Machine-learning estimates, not calculations

Compound  Method  Remark  Work of separation [J/m²]
P-31m CaSb2O6(10-12) on Cmc21 K2S3(010)  ML-r2SCAN+rVV10  -  0.88
P4/mmm MnAl(001) on P21/c Co2Al9(001)  ML-r2SCAN+rVV10  -  3.83
CuPd(110) on SiC(10−10) (4H structure)  ML-r2SCAN+rVV10  this method failed its lab check  3.14
Cmcm NbB(010) on Pm-3m NbO(100)  ML-r2SCAN+rVV10  -  4.12
Fm-3m VH2(111) on Pm-3m Ni3Si(111)  ML-r2SCAN+rVV10  -  2.78
Ta2C(01-11) [P-3m1] deposited on Gd2BiO2(001) [I4/mmm]  ML-r2SCAN+rVV10  -  2.67
NbSe2(0001) [P6_3/mmc] deposited on CaTi2O4(001) [Cmcm]  ML-r2SCAN+rVV10  -  1.83
Im-3m Fe(111) on P63/mmc Ti2AlN(0001)  ML-r2SCAN+rVV10  -  4.56
P6/mmm YCo5(0001) on R-3c Ti2O3(01-12)  ML-r2SCAN+rVV10  -  2.38
La(0001) [P6_3/mmc] deposited on ScPtSb(110) [F-43m]  ML-r2SCAN+rVV10  this method failed a lab check: work of separation  2.31
ThOTe(001) [P4/nmm] deposited on BP(100) [F-43m]  ML-r2SCAN+rVV10  -  0.4
SnS(100) [Pnma] deposited on Li3Sb(111) [Fm-3m]  ML-r2SCAN+rVV10  -  0.58